GdNiGa5 (112) (P4/mmm) | ML-r2SCAN meta-GGA | E_vac − E_F: 4.2 eV
Zn2AlO2N (Cmc2_1), neutral vacancy on the Zn sublattice, Zn-rich | ML-r2SCAN meta-GGA | energy of formation: 5.1 eV
amorphous Hf0.8Si0.2O1.22N0.52 on 4H-SiC | ML-r2SCAN with hybrid band edges (remark: a learned potential made the glass; this method failed a lab check) | conduction band offset (insulator relative to the semiconductor): 0.6 eV
Cs4HgGa12Sb6C4 (R-3) | ML-r2SCAN meta-GGA | bulk elastic modulus: 47 GPa
SeH2Br4 (P-1) | ML-r2SCAN+rVV10 | hole effective mass: 1.9 m_e
Fr3GeTe3As2 (P6_3/mmc) | ML-r2SCAN+rVV10 | hole effective mass: 1.1 m_e
Hf2Cu on 3C-SiC(001) | ML-r2SCAN with HSE06 band edges (remark: this method failed a lab check) | φ_Bn: 0.2 eV
Cs4RbBiNbO3 (Pca2_1) | ML-r2SCAN+rVV10 | G: 5 GPa
W3MnRh4 (101) (Pmm2) | ML-r2SCAN meta-GGA | E_vac − E_F: 4.5 eV
melt-quenched amorphous Y-Pb-O-N (cation ratio Y:Pb = 62:38, N/(N+O) = 0.29) | ML-r2SCAN meta-GGA (remark: a learned potential made the glass) | static relative permittivity ε_r: 21
AlCu4P2 (P4_2/mnm) | ML-r2SCAN meta-GGA | enthalpy of formation: -0.1 eV atom⁻¹
LaMnGa5Co (P4mm), (114) surface | ML-r2SCAN meta-GGA | E_vac − E_F: 4.1 eV
Al0.75Ga0.25As0.25Sb0.75/Al0.4375Ga0.5625As0.5Sb0.5 on InAs0.6875P0.3125(001) | ML-HSE06 with spin–orbit coupling (remark: this method failed a lab check) | conduction band offset (second layer relative to the first layer): -0.3 eV
Ti4AgAu2Co (R-3m) | ML-r2SCAN meta-GGA | plasma energy ħω_p: 3.0 eV
Y2Ni3IrGe4 (100) (P4mm) | ML-r2SCAN meta-GGA | E_vac − E_F: 4.3 eV
AgCoS2 (I-42d) | ML-r2SCAN and HSE06 | ε(0): 12
Sr5InPt4O15 (Cm), paired In-on-Pt and Pt-on-In antisites, charge: 0 | ML-r2SCAN meta-GGA | site-exchange energy for two neighboring atoms: 0.1 eV
Fe2Mo2O7 (P-1), (011) surface | ML-r2SCAN meta-GGA | surface energy: 0.8 J/m^2
Pd in Ru at 850 K | ML-r2SCAN meta-GGA | ΔG_seg at grain boundaries: -0.4 eV
Sc3In4Pd (I4/mmm) | ML-r2SCAN meta-GGA | predicted E_gap: 0.0 eV
2L-FeOI | ML-r2SCAN+rVV10 (remark: this method failed a lab check) | energy per unit area required to separate the layers: 0.26 J/m^2
TaSe2 contact to 1L PtS2 | ML-r2SCAN+rVV10 | unrelaxed W_sep: 0.3 J/m^2
H15C16N2ClO (011) (P-1) | ML-r2SCAN+rVV10 | surface energy: 0.1 J/m^2
Mn (Im-3m), dilute limit of Ti doping | ML-r2SCAN meta-GGA | solution energy E_sol (elemental solute reference): -0.4 eV